Surrogate-model predictions

monoclinic ZrO2, pair made of a vacant O site and Si substituting for O / ML-predicted HSE06 hybrid DFT (remark: shallow levels aren't counted) / E_CBM - E(4+/2+) 2.66 eV
3C-SiC, pair made of vanadium substituting for C and Ga substituting for C / estimated HSE06 hybrid DFT (remark: shallow levels aren't counted) / E_CBM - E(2+/1+) 1.71 eV
bixbyite In2O3 [No. 206], pair made of Sr substituting for In and Mg substituting for In / ML-estimated HSE06 hybrid DFT (remark: shallow levels aren't counted) / E_CBM - E(0/1−) 1.39 eV
rocksalt MgO, pair made of Na substituting for Mg and C substituting for O / ML-HSE06 hybrid DFT (remark: shallow levels aren't counted) / E_CBM - E(5+/3+) 5.2 eV
monoclinic HfO2 [P21/c], vacancy of O next to interstitial Be / estimated HSE06 hybrid DFT (remark: shallow levels aren't counted) / E_CBM - E(1−/2−) 0.35 eV
beta-Si3N4, pair made of O substituting for N and Na substituting for Si / ML-predicted HSE06 hybrid DFT (remark: shallow levels aren't counted) / E_CBM - E(1−/2−) 4 eV
β-Ga2O3 [C2/m], Mo on Ga's site next to N on O's site / ML-HSE06 hybrid DFT (remark: shallow levels aren't counted) / E_CBM - E(1+/0) 1.57 eV
diamond cubic Si [No. 227], pair made of a vanadium interstitial defect and C on a lattice site / ML-predicted HSE06 hybrid DFT (remark: shallow levels aren't counted) / E_CBM - E(1+/0) 0.35 eV
α-quartz SiO2, pair made of a N interstitial defect and Se substituting for O / ML-estimated HSE06 hybrid DFT (remark: shallow levels aren't counted) / E_CBM - E(0/1−) 3.53 eV
molybdenite (MoS2) [No. 194], pair made of a K interstitial defect and a Co interstitial defect / ML-predicted HSE06 hybrid DFT (remark: shallow levels aren't counted) / E_CBM - E(2+/1+) 0.5 eV
wurtzite AlN [P63mc], Be on Al's site next to W on Al's site / estimated HSE06 hybrid DFT (remark: shallow levels aren't counted) / E_CBM - E(1−/2−) 0.19 eV
hexagonal GaN, pair made of a Li interstitial defect and a Co interstitial defect / surrogate HSE06 hybrid DFT (remark: shallow levels aren't counted) / E_CBM - E(3+/2+) 2.33 eV